# Properties predicted by machine learning

La3LiGeS7 [P6_3, No. 173], calculated at 300 K / ML-r²SCAN / median mean free path Λ of thermal energy carriers 49 nm
Ca3Ni3IrO8 [R-3m], at 300 K / ML-r2SCAN+U / median mean free path Λ of thermal energy carriers 33 nm
Ca2Mg10Cd5HgSb12 [P-1], at 300 K / ML-r2SCAN+rVV10 / median mean free path Λ of thermal energy carriers 17 nm
La3PO3 [C2/m, No. 12], calculated at 300 K / ML-r²SCAN / median mean free path Λ of thermal energy carriers 23 nm
Nd2OTe2 [Pm-3n, No. 223], calculated at 300 K / ML-r²SCAN / median mean free path Λ of thermal energy carriers 14 nm
GaTa3(PO4)6 [R3], at 300 K / ML-r²SCAN / median mean free path Λ of thermal energy carriers 4 nm
double perovskite Ca3TeO6, calculated at 300 K / ML-r²SCAN / median mean free path Λ of thermal energy carriers 23 nm
Ga5Bi3S12 [Ia-3d, No. 230], calculated at 300 K / ML-r²SCAN / median mean free path Λ of thermal energy carriers 4 nm
ZnV2O6 [C2/c], at 300 K / ML-r2SCAN+U / median mean free path Λ of thermal energy carriers 5 nm
AlNaSe2 [R-3m, No. 166], calculated at 300 K / ML-r²SCAN / median mean free path Λ of thermal energy carriers 9 nm
NiMn2B2O6 [R-3, No. 148], calculated at 300 K / ML-r2SCAN+U / median mean free path Λ of thermal energy carriers 22 nm
VSe [C2/m, No. 12], calculated at 300 K / ML-r2SCAN+rVV10 / median mean free path Λ of thermal energy carriers 39 nm
TaOCl3 [I2_12_12_1, No. 24], calculated at 300 K / ML-r2SCAN+rVV10 / median mean free path Λ of thermal energy carriers 8 nm
ordered ScAl0.875Ga0.125O3 [Pnma, No. 62], calculated at 300 K / ML-r²SCAN / median mean free path Λ of thermal energy carriers 54 nm
MgMn3Cl8 [R-3m], at 300 K / ML-r2SCAN+U+rVV10 / median mean free path Λ of thermal energy carriers 22 nm
NdLaSe3 [Pnma, No. 62], calculated at 300 K / ML-r2SCAN+rVV10 / median mean free path Λ of thermal energy carriers 15 nm
ZnK2GeSe4 [Fddd, No. 70], calculated at 300 K / ML-r2SCAN+rVV10 / median mean free path Λ of thermal energy carriers 5 nm
YN [Fm-3m, No. 225], calculated at 300 K / ML-r²SCAN / median mean free path Λ of thermal energy carriers 35 nm
Mn2ScO5 [Pbam, No. 55], calculated at 300 K / ML-r2SCAN+U / median mean free path Λ of thermal energy carriers 25 nm
BiCs3F6 [P2_1/c, No. 14], calculated at 300 K / ML-r²SCAN / median mean free path Λ of thermal energy carriers 5 nm
PaNaRb2S4 [P2/m, No. 10], calculated at 300 K / ML-r2SCAN+rVV10 / median mean free path Λ of thermal energy carriers 15 nm
Sn3Ag3TaMg2O10 [P-3m1, No. 164], calculated at 300 K / ML-r²SCAN / median mean free path Λ of thermal energy carriers 21 nm
SrFeSn2O6 [P42/nmc], at 300 K / ML-r2SCAN+U / median mean free path Λ of thermal energy carriers 28 nm
As2TeS2 [Cm, No. 8], calculated at 300 K / ML-r2SCAN+rVV10 / median mean free path Λ of thermal energy carriers 14 nm
SnBa2Te2S2 [P2_1/m, No. 11], calculated at 300 K / ML-r2SCAN+rVV10 / median mean free path Λ of thermal energy carriers 14 nm
ordered Na0.75Li0.25AlW2O8 [P222, No. 16], calculated at 300 K / ML-r²SCAN / median mean free path Λ of thermal energy carriers 8 nm
CsBS2O8 [P-3], at 300 K / ML-r2SCAN+U / median mean free path Λ of thermal energy carriers 5 nm
Bi2PtRuZr2 [I-42d, No. 122], calculated at 300 K / ML-r²SCAN / median mean free path Λ of thermal energy carriers 80 nm
BaNiCr2O8 [R-3], at 300 K / ML-r2SCAN+U / median mean free path Λ of thermal energy carriers 16 nm
Bi4Mg5Sr [P-3m1, No. 164], calculated at 300 K / ML-r2SCAN+rVV10 / median mean free path Λ of thermal energy carriers 11 nm
CoMn7Si8O24 [P1, No. 1], calculated at 300 K / ML-r2SCAN+U / median mean free path Λ of thermal energy carriers 25 nm
CuAs2P2PdO12 [P1], at 300 K / ML-r²SCAN / median mean free path Λ of thermal energy carriers 37 nm